Source of all values: a machine-learned model estimating the named method's output, not calculations or measurements. Some random noise has been added.

Our ML-estimated r2SCAN meta-GGA estimate of the minimum segregation energy (interface minus semiconductor interior, at the most favourable site) for C at an interstitial site at the buried interface of La4Rh3-covered Si(111) (remark: an idealized interface) is about -2.69 eV.
The ML-estimated r2SCAN meta-GGA functional places the segregation energy (best interface site versus semiconductor bulk, negative values favour pile-up) for MoNi3 on Si(110) with the Al_i defect at the interface (remark: an idealized interface) at -3.0 eV.
Turning to the Zr5Ge3/Ge(110) interface with a single Cu interstitial (remark: an idealized interface), the ML-estimated r2SCAN meta-GGA interfacial segregation energy amounts to -1.6 eV.
The table lists the ML-estimated r2SCAN meta-GGA dopant segregation energy (positive if the dopant prefers the semiconductor interior to every interface site) for Be substituting for Si at the Si(100) face beneath a layer of ScB2 (remark: an idealized interface) as -2.2 eV.
